These calculated values have been blurred a little, so none is exact

Crystal  Symmetry  System  Theory  Remark  Result
InP  F-43m  He migration by the interstitial mechanism, zinc-blende, charge 0  approximate r2SCAN  -  migration barrier (in all three dimensions) 0.53 eV
fluorite-type calcium difluoride  Fm-3m  Ag hopping between interstitial positions, q=0, unpaired electrons: 1  approximate r2SCAN  -  migration barrier (in all three dimensions) 1.04 eV
bixbyite yttrium(III) oxide  Ia-3  P hopping between interstitial positions, q=+5  approximate HSE06  r2SCAN's barrier changed by -0.50 eV from the smaller supercell to the larger, so it may not be converged in the cell's size  migration barrier (in all three dimensions) 2.59 eV
diamond-cubic elemental silicon  Fd-3m  vacancy-assisted diffusion of substitutional Se on Si sites, q=+1, unpaired electrons: 1  approximate r2SCAN  The lowest form's or the saddle's largest moves, in the smaller cell and then in HSE06, add up to over 0.8 Å, so HSE06's value is less sure  migration barrier (in all three dimensions) 1.84 eV
wurtzite gallium(III) nitride  P63mc  Zr hopping between interstitial positions, q=+2  approximate r2SCAN  -  migration barrier (within the (0 0 1) plane) 2.03 eV
zinc-blende ZnSe  F-43m  Hf hopping between interstitial positions, q=+4  approximate HSE06  In r2SCAN a form with the displaced host atom further from the guest, or the host further rearranged, lies up to 0.1 eV below the lowest compact form  migration barrier (in all three dimensions) 0.85 eV
Ni  Fm-3m  Pt migration by the vacancy mechanism, fcc, on Ni's site, paired with a vacancy of Ni  approximate r2SCAN  -  migration barrier (in all three dimensions) 1.39 eV
TiO2  I41/amd  Fe migration by the interstitial mechanism, anatase, charge +3, unpaired electrons: 5  approximate r2SCAN  -  migration barrier (in all three dimensions) 0.53 eV
3C-carborundum  F-43m  Al hopping between interstitial positions, q=+3  approximate r2SCAN  -  migration barrier (in all three dimensions) 3.39 eV
wurtzite aluminium nitride  P63mc  Mg hopping between interstitial positions, q=+2  approximate r2SCAN  -  migration barrier (within the (0 0 1) plane) 2.21 eV
rutile stannic oxide  P42/mnm  Cl hopping between interstitial positions, q=+1  approximate r2SCAN  -  migration barrier (along [0 0 1]) 1.15 eV
garnet Y3Al5O12  Ia-3d  Pd hopping between interstitial positions, q=+2  approximate r2SCAN  -  migration barrier (in all three dimensions) 1.02 eV
HfO2  Pca21  Sc migration by the vacancy mechanism, polar orthorhombic, on Hf's site, paired with a vacancy of Hf, charge -5  approximate r2SCAN  The guest and the vacancy have formal charges of one sign, so they may repel, and be kept together only by the definition; The r2SCAN search in 96 sites also met a path whose top is at only about 2.2 eV  migration barrier (along [0 0 1]) 2.42 eV
GaSb  F-43m  Al migration by the vacancy mechanism, zinc-blende, on Ga's site, paired with a vacancy of Ga, charge -3  approximate HSE06  -  migration barrier (in all three dimensions) 1.33 eV
monoclinic zirconium oxide  P21/c  Cu hopping between interstitial positions, q=+2, unpaired electrons: 1  approximate r2SCAN  -  migration barrier (in all three dimensions) 3.14 eV
ZnTe  F-43m  Ru migration by the interstitial mechanism, zinc-blende, charge 0, unpaired electrons: 2  approximate r2SCAN  The search reached its limit of time before it had tried every likely hop, so a lower path is likelier than usual  migration barrier (in all three dimensions) 0.81 eV
α-quartz germanium oxide  P3121  Ni hopping between interstitial positions, q=+2, unpaired electrons: 2  approximate HSE06  -  migration barrier (along [0 0 1]) 0.26 eV
Si2N2O  Cmc21  Cu migration by the interstitial mechanism, orthorhombic, charge +1  approximate r2SCAN  -  migration barrier (along [0 0 1]) 0.11 eV
bixbyite indium sesquioxide  Ia-3  Co hopping between interstitial positions, q=+3  approximate r2SCAN  At the highest saddle the closed shell isn't the lowest electronic state; If the spin changes on the way, to 2 unpaired electrons, the barrier in r2SCAN in the smaller cell could be as low as 1.27 eV; If the spin changes on the way, to 4 unpaired electrons, the barrier in r2SCAN could be as low as 1.04 eV; If the spin changes on the way, to 4 unpaired electrons, the barrier in HSE06 could be as low as 0.83 eV  migration barrier (in all three dimensions) 2.03 eV
hexagonal lanthanum(III) oxide  P-3m1  Ca hopping between interstitial positions, q=+2  approximate r2SCAN  -  migration barrier (within the (0 0 1) plane) 1.23 eV
Si3N4  P63/m  Au migration by the interstitial mechanism, β-phase, charge -1  approximate r2SCAN  -  migration barrier (along [0 0 1]) 0.42 eV
zinc-blende boron nitride  F-43m  Ti hopping between interstitial positions, q=+2  approximate HSE06  -  migration barrier (in all three dimensions) 1.39 eV
corundum aluminium oxide  R-3c  Sn hopping between interstitial positions, q=+4  approximate HSE06  1 of the search's elastic bands or relaxations gave no result, which could hide a lower path; In r2SCAN a form with the displaced host atom further from the guest, or the host further rearranged, lies up to 0.4 eV below the lowest compact form  migration barrier (in all three dimensions) 4.06 eV
zinc-blende gallium(III) arsenide  F-43m  Ru hopping between interstitial positions, q=+2  approximate r2SCAN  At the highest saddle the closed shell isn't the lowest electronic state; If the spin changes on the way, to 2 unpaired electrons, the barrier in r2SCAN in the smaller cell could be as low as 1.29 eV; If the spin changes on the way, to 4 unpaired electrons, the barrier in r2SCAN in the smaller cell could be as low as 1.36 eV  migration barrier (in all three dimensions) 1.23 eV